Estimates for ideal, clean interfaces

crystal & theory & remark & result \\
\hline
GaP (111)A (F-43m)/Na2O (111) (Fm-3m) stack & ML-estimated r²SCAN+rVV10 & - & work of separation per unit area 1.3 J/m² \\
Zr3AlN (021) (Cmcm)/Ba2NF (0001) (R-3m) stack & ML-estimated r²SCAN+rVV10 & this method failed a lab check: work of separation & work of separation per unit area 1.4 J/m² \\
MgH2 (100) (P4_2/mnm)/BN (110) (F-43m) stack & ML-estimated r²SCAN+rVV10 & - & work of separation per unit area 1.9 J/m² \\
TaN (10-10) (P-6m2)/CsBr (100) (Pm-3m) stack & ML-estimated r²SCAN+rVV10 & this method failed a lab check: work of separation & work of separation per unit area 0.3 J/m² \\
MoN (10-10) (P6_3mc)/Gd3BiO3 (100) (C2/m) stack & ML-estimated r²SCAN+rVV10 & this method failed a lab check: work of separation & work of separation per unit area 2.1 J/m² \\
TaGe2 (10-10) (P6_222)/PtTe (0001) (R-3m) stack & ML-estimated r²SCAN+rVV10 & - & work of separation per unit area 1.4 J/m² \\
Na (110) (Im-3m)/ZnGeAs2 (110) (I-42d) stack & ML-estimated r²SCAN+rVV10 & this method failed a lab check: work of separation & work of separation per unit area 1.3 J/m² \\
Nb5B6 (010) (Cmmm)/IrO2 (100) (P4_2/mnm) stack & ML-estimated r²SCAN+rVV10 & - & work of separation per unit area 5.4 J/m² \\
In (101)/CaMoO4 (001) & ML-estimated r²SCAN+rVV10 & this method failed a lab check: a work of adhesion's change between two substrates & interface separation energy 0.4 J/m² \\
F-43m NiMnSb(100) on Immm Na2PtO2(010) & ML-estimated r²SCAN+rVV10 & this method failed a lab check: work of separation & work of separation per unit area 1.4 J/m² \\
Pt(111) on BaWO4(101) (scheelite structure) & ML-estimated r²SCAN+rVV10 & this method failed a lab check: a work of adhesion's change between two substrates & interface separation energy 0.6 J/m² \\
Co2B (101) (I4/mcm)/TaN (10-10) (P-6m2) stack & ML-estimated r²SCAN+rVV10 & - & work of separation per unit area 2.2 J/m² \\
LaMg3 (100) (Fm-3m)/Cr5B3 (001) (I4/mcm) stack & ML-estimated r²SCAN+rVV10 & - & work of separation per unit area 3 J/m² \\
ThSe (100) (Fm-3m)/HfO2 (001) (P4_2/nmc) stack & ML-estimated r²SCAN+rVV10 & this method failed a lab check: work of separation & work of separation per unit area 1 J/m² \\
LaCuO3 (11-20) (R-3c)/Pd5B2 (100) (C2/c) stack & ML-estimated r²SCAN+rVV10 & - & work of separation per unit area 2.5 J/m² \\
AuZn (100) (Pm-3m)/Ra (110) (Im-3m) stack & ML-estimated r²SCAN+rVV10 & - & work of separation per unit area 1.9 J/m² \\
Co (10-11) (P6_3/mmc)/HoTe (100) (Fm-3m) stack & ML-estimated r²SCAN+rVV10 & - & work of separation per unit area 2.1 J/m² \\
Nb2GaC (0001) (P6_3/mmc)/ZnTe (111)A (F-43m) stack & ML-estimated r²SCAN+rVV10 & this method failed a lab check: work of separation & work of separation per unit area 2.2 J/m² \\
HfW2 (100) (Fd-3m)/ThNi2 (10-11) (P6/mmm) stack & ML-estimated r²SCAN+rVV10 & - & work of separation per unit area 4.3 J/m² \\
NbRu (101) (P4/mmm)/Cu3TaS4 (110) (P-43m) stack & ML-estimated r²SCAN+rVV10 & this method failed a lab check: work of separation & work of separation per unit area 2.4 J/m² \\
TiSi2 (010) (Fddd)/Dy (0001) (P6_3/mmc) stack & ML-estimated r²SCAN+rVV10 & - & work of separation per unit area 2.9 J/m² \\
Bi4Se3 (0001) (R-3m)/TbHg (110) (Pm-3m) stack & ML-estimated r²SCAN+rVV10 & - & work of separation per unit area 1.9 J/m² \\
Ta6S (10-1) (C2/c)/Fe2O3 (01-12) (R-3c) stack & ML-estimated r²SCAN+rVV10 & this method failed a lab check: work of separation & work of separation per unit area 3 J/m² \\
ZrSi2 (001) (Cmcm)/KYS2 (10-14) (R-3m) stack & ML-estimated r²SCAN+rVV10 & this method failed a lab check: work of separation & work of separation per unit area 0.6 J/m² \\